Approximate values from a learned model for materials that may not exist (not simulated directly):

According to ML-r2SCAN meta-GGA, monoclinic Ge2 In8 Te1 [C2/m] has an estimated band gap Eg of 0.00 eV. According to ML-r2SCAN+rVV10 with HSE06 band edges, I4/mcm W5Si3(101) on Fm-3m PoO2(111) (remark: this method failed a lab check) has a Schottky barrier to the conduction band of -0.20 eV. According to ML-r2SCAN with HSE06 band edges, As on Se's site in Nb2Pd3Se8 [Pbam] (in the growth that favours it most) (remark: further charges may be stable) has an E_form (EF at midgap) of 1.11 eV. According to an ML model of a dielectric-dependent hybrid + SOC, a β-(AlxGa1−x)2O3 (x = 0.25)/β-AlInxGa1−xO3 (x = 0.5) heterostructure on a (001) β-In0.25Ga1.75O3 substrate (remark: this method failed a lab check) has an Ev(β-Al0.5Ga1.5O3) - Ev(β-AlIn0.5Ga0.5O3) of 0.08 eV.